Output of a DFT surrogate for real and hypothetical materials:

Sb$_5$O$_7$I (P2$_1$/c), (130) slab / ML-r2SCAN+rVV10 / surface energy per unit area 0.30 J/m²
Sn$_2$RhFeCs (I$\bar{4}$m2), (001) slab / ML-r2SCAN meta-GGA / surface energy per unit area 0.29 J/m²
Hf$_{15}$SiO$_{32}$ (I$\bar{4}$2m), (102) slab / ML-r2SCAN meta-GGA / surface energy per unit area 1.55 J/m²
HgTa$_2$Y$_6$ (Immm), (110) slab / ML-r2SCAN meta-GGA / surface energy per unit area 1.15 J/m²
Rh$_2$Th$_5$ (C2/c), (31$\bar{1}$) slab / ML-r2SCAN meta-GGA / surface energy per unit area 1.22 J/m²
beryllium antimonide (Be$_3$Sb$_2$) (P$\bar{3}$m1), (0001) slab / ML-r2SCAN+rVV10 / surface energy per unit area 0.36 J/m²
Pd$_2$FeSe$_6$ (C2/m), (001) slab / ML-r2SCAN+rVV10 / surface energy per unit area 0.24 J/m²
TcRuSi$_2$P (Pbcn), (211) slab / ML-r2SCAN meta-GGA / surface energy per unit area 2.02 J/m²